Q: What does an ML model of a dielectric-dependent hybrid + SOC give for the β-Ga0.75Al1.25O3/β-Al0.5In0.25Ga1.25O3 interface grown on β-Ga2O3(001) (remark: this method failed a lab check)?
A: The E_c(β-Al0.5In0.25Ga1.25O3) - E_c(β-Al1.25Ga0.75O3) is -0.91 eV.

Q: What does an ML model of a dielectric-dependent hybrid + SOC give for β-AlIn0.25Ga0.75O3/β-Al0.25In0.5Ga1.25O3 on β-Ga2O3(010) (remark: this method failed a lab check)?
A: The E_c(β-Al0.25In0.5Ga1.25O3) - E_c(β-AlIn0.25Ga0.75O3) is -0.93 eV.

Task: estimate the ML model of a dielectric-dependent hybrid + SOC result for the β-Al0.75In0.5Ga0.75O3/β-Al1.5In0.25Ga0.25O3 interface grown on β-In0.5Ga1.5O3(010) (remark: this method failed a lab check).
Answer: E_c(β-Al1.5In0.25Ga0.25O3) - E_c(β-Al0.75In0.5Ga0.75O3) 0.83 eV

Task: estimate the ML model of a dielectric-dependent hybrid + SOC result for the NaTaO3/KTaO3 interface grown on GdScO3(001) (remark: this method failed a lab check).
Answer: E_c(KTaO3) - E_c(NaTaO3) -0.38 eV

Task: estimate the ML model of a dielectric-dependent hybrid + SOC result for the KTaO3/NaSb0.5Ta0.5O3 interface grown on Ba0.5Pb0.5Sn0.5Ti0.5O3(001) (remark: this method failed a lab check).
Answer: E_c(NaTa0.5Sb0.5O3) - E_c(KTaO3) 0.63 eV

Q: What does an ML model of a dielectric-dependent hybrid + SOC give for β-Al0.5Ga1.5O3/β-Al1.25Ga0.75O3 on β-Al1.25In0.5Ga0.25O3(−201) (remark: this method failed a lab check)?
A: The E_c(β-Al1.25Ga0.75O3) - E_c(β-Al0.5Ga1.5O3) is 0.68 eV.

Task: estimate the ML model of a dielectric-dependent hybrid + SOC result for the β-Ga1.25Al0.75O3/β-Al0.75In0.5Ga0.75O3 interface grown on β-Al0.25In0.25Ga1.5O3(010) (remark: this method failed a lab check).
Answer: E_c(β-Al0.75In0.5Ga0.75O3) - E_c(β-Al0.75Ga1.25O3) -0.74 eV

Task: estimate the ML model of a dielectric-dependent hybrid + SOC result for β-Al0.25In0.25Ga1.5O3/β-Al0.75Ga1.25O3 on β-Al1.25Ga0.75O3(010) (remark: this method failed a lab check).
Answer: E_c(β-Al0.75Ga1.25O3) - E_c(β-Al0.25In0.25Ga1.5O3) 0.91 eV

Q: What does an ML model of a dielectric-dependent hybrid + SOC give for the YSc0.25Al0.75O3/PbGe0.75Zr0.25O3 interface grown on SrZr0.5Hf0.5O3(001) (remark: this method failed a lab check)?
A: The E_c(PbZr0.25Ge0.75O3) - E_c(YAl0.75Sc0.25O3) is -2.57 eV.

Task: estimate the ML model of a dielectric-dependent hybrid + SOC result for β-Al0.5In0.25Ga1.25O3/β-Al1.5Ga0.5O3 on β-Ga2O3(001) (remark: this method failed a lab check).
Answer: E_c(β-Al1.5Ga0.5O3) - E_c(β-Al0.5In0.25Ga1.25O3) 1.07 eV

Task: estimate the ML model of a dielectric-dependent hybrid + SOC result for the Pb0.5Ca0.5HfO3/LaLuO3 interface grown on Ba0.5Pb0.5SnO3(001) (remark: this method failed a lab check).
Answer: E_c(LaLuO3) - E_c(Ca0.5Pb0.5HfO3) 1.63 eV

Task: estimate the ML model of a dielectric-dependent hybrid + SOC result for the YScO3/BiScO3 interface grown on SrTiO3(001) (remark: this method failed a lab check).
Answer: E_c(BiScO3) - E_c(YScO3) -2.32 eV

Q: What does an ML model of a dielectric-dependent hybrid + SOC give for the AgNbO3/SrSn0.5Zr0.5O3 interface grown on SrTiO3(001) (remark: this method failed a lab check)?
A: The E_c(SrZr0.5Sn0.5O3) - E_c(AgNbO3) is 3.21 eV.

Q: What does an ML model of a dielectric-dependent hybrid + SOC give for K0.5Na0.5Ta0.5Sb0.5O3/Ba0.5Ca0.5Sn0.75Ti0.25O3 on PrScO3(001) (remark: this method failed a lab check)?
A: The E_c(Ba0.5Ca0.5Sn0.75Ti0.25O3) - E_c(K0.5Na0.5Ta0.5Sb0.5O3) is 0.11 eV.

Q: What does an ML model of a dielectric-dependent hybrid + SOC give for the SrGe0.75Hf0.25O3/AgNbO3 interface grown on Ba0.5Pb0.5Zr0.5Sn0.5O3(001) (remark: this method failed a lab check)?
A: The E_c(AgNbO3) - E_c(SrHf0.25Ge0.75O3) is -0.99 eV.

Task: estimate the ML model of a dielectric-dependent hybrid + SOC result for the β-AlGaO3/β-Al0.75In0.5Ga0.75O3 interface grown on β-Ga2O3(010) (remark: this method failed a lab check).
Answer: E_c(β-Al0.75In0.5Ga0.75O3) - E_c(β-AlGaO3) -1.14 eV